Estimated by a model fitted to DFT

crystal  symmetry  case  method  result
zinc-blende GaP  F-43m  (Y_Ga + Sn_Ga) complex  ML-predicted HSE06 hybrid DFT  Eb ((Sn_Ga-Y_Ga)⁺¹ from Sn_Ga⁺¹ + Y_Ga⁰, positive if bound) 0 eV
diamond-cubic Ge  Fd-3m  Sn on Ge's site next to interstitial C  ML-estimated HSE06 hybrid DFT  Eb (EF at the CBM, positive if bound) 0.16 eV